Machine-learning estimates, not calculations

formula & space group & case & theory & remark & result \\
\hline
monoclinic HfO2 & - & Na_i interstitial beside Lu replacing a Hf atom & ML-HSE06 & - & binding energy (positive if they attract) (Lu_Hf(-1) + Na_i(0) → Lu_Hf–Na_i(-1)) 0.19 eV \\
2H-WSe2 & P63/mmc & Ta_W-Zn_W pair & estimated HSE06 & shallow levels aren't counted & -1/-2 thermodynamic level (from VBM) 0.84 eV \\
quartz-type GeO2 & - & complex of substitutional Nb on the Ge sublattice and Te on the O site & ML-estimated HSE06 & - & binding energy (positive if they attract) (between neutral defects) 0.6 eV \\
monoclinic ZrO2 & - & Ba at a Zr site next to La in place of one Zr atom & surrogate HSE06 & - & binding energy with pair and constituents neutral 0.63 eV \\
4H-SiC & - & B_C-Sr_C pair & ML-estimated HSE06 & - & fixed-charge binding energy for B_C(+1) + Sr_C(+2) → B_C–Sr_C(+3) 1.84 eV \\
wurtzite GaN & P63mc & C on N's site next to interstitial Cr & estimated HSE06 & - & complex binding energy with E_F at the conduction band's bottom 0.6 eV \\
silicon & - & As_Si-Re_Si pair & ML-predicted HSE06 & - & energy gain upon As_Si(+1) + Re_Si(0) + e⁻ → As_Si–Re_Si(0) 0.68 eV \\
Hf0.5Zr0.5O2 in hafnia's polar orthorhombic form, with Hf and Zr in alternate (001) planes & - & W occupying one Hf site as a nearest neighbour of Mn at an interstitial site & surrogate HSE06 & - & stabilization energy of the pair in W_Hf(-2) + Mn_i(-1) → W_Hf–Mn_i(-3) 1.03 eV \\
β-Si3N4 & - & Li on the Si sublattice directly beside La substituting for Si & ML-predicted HSE06 & - & energy gain upon La_Si(+1) + Li_Si(0) → La_Si–Li_Si(+1) 2.37 eV \\
α-quartz SiO2 & - & P(O) diffusing via V(O) [+1] & ML-r2SCAN & - & hopping barrier for long-range diffusion 4.02 eV \\
hafnon, HfSiO4 & - & 0 state of mobile interstitial Ru & ML-predicted HSE06 & - & long-range migration barrier 0.98 eV \\
diamond-cubic Ge & Fd-3m & V_Ge-Cl_i complex & estimated HSE06 & - & complex binding energy, v_Ge(-2) + Cl_i(+1) → v_Ge–Cl_i(-1) 2.2 eV \\
cubic BN & - & single F atom replacing N and a single Fe interstitial side by side & ML-HSE06 & - & E_B (neutral) 2.03 eV \\
zinc-blende BAs & - & Hf_int in charge state +4 & ML-r2SCAN & - & activation energy for migration 2.69 eV \\
zinc-blende GaSb & - & vacancy-assisted Sn on Ga sites (with V_Ga), q = -1 & ML-predicted r2SCAN & - & migration barrier 1.73 eV \\
2H-AlN & - & Be_i interstitial beside a vacant N site & ML-estimated HSE06 & - & binding energy (positive if they attract) (v_N(0) + Be_i(0) → v_N–Be_i(0)) 2.3 eV \\